## Y3GaMg2 (P4/mmm, No. 123)
ML-r2SCAN results
shear modulus: 30 GPa

## Sc5MoTcC7 (Amm2, No. 38), (104) facet
ML-PBEsol results
surface energy: 1.8 J/m²

## Zn3CdS4 (P42/mbc, No. 135)
ML-r2SCAN+rVV10, quasi-harmonic to first order results
mean linear thermal expansion at 300 K by r2SCAN: 6 10⁻⁶/K

## Be2Zn2OSe3 (P-1, No. 2), (2-21) facet
ML-r2SCAN results
surface energy: 0.4 J/m²

## Sr3CaIrO6 (R-3c, No. 167)
ML-r2SCAN results
hole mass: 2.7 m_e

## HfGe2(001) on top of InAs(110), fit 2
ML-r2SCAN+rVV10 with HSE06 band edges results
remark: this method failed a lab check
electron barrier: -0.4 eV

## Y2O2(O2) (C2/m, No. 12), nitrogen dopant on an oxygen site
ML-r2SCAN with HSE06 band edges results
remark: further charges may be stable
transition level above valence band (0/-1): 2.8 eV

## non-crystalline Al0.45Ta0.43Si0.12O1.99
ML-r2SCAN results
remark: a learned potential made the glass
estimated gap with tail states: 3.8 eV

## amorphous Al42Sb5In5Se48
ML-r2SCAN+rVV10 results
remark: a learned potential made the glass
formation energy: -0.8 eV/atom

## bcc vanadium, Ta in dilute solid solution
ML-r2SCAN results
heat of solution from its element: 0.1 eV

## KTaO3/Ca0.5Pb0.5TiO3 on PbZr0.25Hf0.75O3(001)
an ML model of a dielectric-dependent hybrid + SOC results
remark: this method failed a lab check
electron barrier from the first layer into the second: -0.3 eV

## K3Y3ZrS8 (R-3m)
ML-HSE06 results
estimated band gap: 2.9 eV